Surrogate-model predictions

- diamond cubic Si (space group Fd-3m), Ge on the Si sublattice immediately neighbouring a single Pd atom replacing Si: estimated HSE06 (remark: shallow levels aren't counted) transition level above valence band (+1/0) 0.32 eV
- monoclinic ZrO2 (space group P21/c), Ni_i-O_i complex: ML-predicted HSE06 binding energy at E_F = mid-gap 0.99 eV
- 4H-SiC, complex of a Mg atom occupying a C site and an extra, interstitial O atom: surrogate HSE06 (remark: shallow levels aren't counted) ε(+1/0) above the valence band maximum 1.12 eV
- theta-Al2O3 (space group C2/m), F_O-Co_i pair: ML-HSE06 binding energy (positive if they attract) (F_O(+1) + Co_i(+2) → F_O–Co_i(+3)) -1.17 eV
- zinc-blende GaAs (space group F-43m), Li interstitial beside a K interstitial: ML-predicted HSE06 binding energy (attraction positive) for K_i(+1) + Li_i(+1) + 2 e⁻ → K_i–Li_i(0) -0.07 eV
- monoclinic HfO2 (space group P21/c), V_O-Li_i complex: ML-HSE06 (remark: shallow levels aren't counted) +1/0 ionization level above the VBM 4.76 eV
- wurtzite GaN, complex of the Ag_Ga substitutional defect and a single C atom replacing N at nearest-neighbour separation: ML-predicted HSE06 (remark: shallow levels aren't counted) +2/+1 thermodynamic level below the CBM 2.16 eV
- Hf0.5Zr0.5O2 in hafnia's polar orthorhombic form, with Hf and Zr in alternate (001) planes, Ba_Zr substitutional defect as a nearest neighbour of Zr at an interstitial site: estimated HSE06 pair binding energy (Ba_Zr(-2) + Zr_i(-2) → Ba_Zr–Zr_i(-4)) 0.11 eV
- wurtzite AlN (space group P63mc), interstitial Co paired with a N_i interstitial: estimated HSE06 binding energy of the +3 complex -0.55 eV
- MgO (space group Fm-3m), interstitial N as a nearest neighbour of one Be atom in an interstitial position: ML-predicted HSE06 binding energy (positive if they attract) (Be_i(+2) + N_i(+1) → Be_i–N_i(+3)) -0.39 eV
- wurtzite BeO, As on Be's site next to Li on Be's site: estimated HSE06 binding energy of the neutral pair 6.04 eV
- monoclinic Ga2O3, N on the O sublattice adjacent to a single Sc atom replacing Ga: surrogate HSE06 binding energy of the complex formed via N_O(+2) + Sc_Ga(0) → N_O–Sc_Ga(+2) -0.47 eV
- wurtzite ZnO (space group P63mc), vacancy of O next to interstitial Be: ML-estimated HSE06 binding energy of the +2 complex 0.34 eV
- HfSiO4 (space group I41/amd), Ag on Si's site next to interstitial vanadium (V, which isn't a vacancy): ML-estimated DFT-HSE06 (remark: shallow levels aren't counted) (-3/-4) transition level above the valence band 6.95 eV